Estimates for ideal, clean interfaces

Formula; Theory; Remark; Result
Ir(111)/Si-terminated W₅Si₃(110); estimated r2SCAN+rVV10; this method has passed no lab check, and failed one on pairs that react; reversible work per unit area to separate the interface into two free surfaces 4.3 J m-2
V₂C(111) (Pbcn) on top of P(010) (Cmce); estimated r2SCAN+rVV10; this method failed a lab check: work of separation; work per unit area to separate the interface into two free surfaces 3.1 J m-2
LaAlO₃(11-20) (R-3c) on top of GaN(110) (F-43m); estimated r2SCAN+rVV10; -; work per unit area to separate the interface into two free surfaces 2.4 J m-2
NbIr(101) (P4/mmm) on top of RuB₂(001) (Pmmn); estimated r2SCAN+rVV10; -; work per unit area to separate the interface into two free surfaces 5.1 J m-2
Ba(110)/Hf-terminated HfB₂(0001); estimated r2SCAN+rVV10; this method has passed no lab check, and failed one on pairs that react; reversible work per unit area to separate the interface into two free surfaces 1.8 J m-2
BeSiN₂(010) (Pna2₁) on top of MgH₂(100) (P4₂/mnm); estimated r2SCAN+rVV10; -; work per unit area to separate the interface into two free surfaces 2 J m-2
Fd-3m ZrMo2(111) on I4/mmm TiAl3(001); estimated r2SCAN+rVV10; -; work per unit area to separate the interface into two free surfaces 4.6 J m-2
Pnma PtSi(100) on P-3m1 TiSe2(0001); estimated r2SCAN+rVV10; -; work per unit area to separate the interface into two free surfaces 0.9 J m-2
Ba₂CaWO₆(101) (I4/m) on top of MoTe₂(0001) (P6₃/mmc); estimated r2SCAN+rVV10; -; work per unit area to separate the interface into two free surfaces 0.4 J m-2
TeO₃(11-20) (R-3c) on top of RuGa₂(001) (Fddd); estimated r2SCAN+rVV10; -; work per unit area to separate the interface into two free surfaces 3.4 J m-2
SrMg₂As₂(0001) (P-3m1) on top of CuCl(111)A (F-43m); estimated r2SCAN+rVV10; -; work per unit area to separate the interface into two free surfaces 0.8 J m-2
Cu₆Sn₅(100) (C2/c) on top of Rb₂SnCl₆(110) (Fm-3m); estimated r2SCAN+rVV10; this method failed a lab check: work of separation; work per unit area to separate the interface into two free surfaces 0.4 J m-2